amorphous Si54Ca30Y16 oxynitride with 22% N | ML-HSE (remark: a learned potential made the glass) | estimated band gap including tail states: 4.49 eV
amorphous Si52La25Ti23 oxynitride with 31% N | ML-r²SCAN (remark: a learned potential made the glass) | estimated band gap including tail states: 2.32 eV
amorphous Al44Si42Ta14 oxynitride with 16% N | ML-r²SCAN (remark: a learned potential made the glass) | estimated band gap including tail states: 3.13 eV
amorphous In–S (22 at.% In and 78 at.% S) | ML-HSE (remark: a learned potential made the glass) | estimated band gap excluding tail states: 2.23 eV
amorphous Ga–Si–Se–S (8 at.% Ga, 21 at.% Si, 38 at.% Se and 33 at.% S) | ML-r2SCAN+D3 (remark: a learned potential made the glass) | estimated band gap excluding tail states: 2.18 eV
amorphous S38Al31Y31 oxynitride with 19% N | ML-r²SCAN (remark: a learned potential made the glass) | estimated band gap including tail states: 3.52 eV
amorphous Y-Si-Sc-O-N (cation ratio Y:Si:Sc = 52:37:11, N/(N+O) = 0.27) | ML-HSE (remark: a learned potential made the glass) | estimated band gap including tail states: 4.24 eV
amorphous Si67Al24Sr9 oxide | ML-r²SCAN (remark: a learned potential made the glass) | estimated band gap including tail states: 4.60 eV
amorphous gallium-tellurium (20 at.% Ga and 80 at.% Te) | ML-HSE (remark: a learned potential made the glass) | estimated band gap excluding tail states: 1.25 eV
amorphous Ge37Si7Te51Se5 | ML-r2SCAN+D3 (remark: a learned potential made the glass) | estimated band gap excluding tail states: 1.03 eV
amorphous Si-Y-Ti-O-N (cation ratio Si:Y:Ti = 59:32:9, N/(N+O) = 0.14) | ML-r²SCAN (remark: a learned potential made the glass) | estimated band gap including tail states: 2.76 eV
amorphous Si51Mg49 oxide | ML-r²SCAN (remark: a learned potential made the glass) | estimated band gap including tail states: 4.26 eV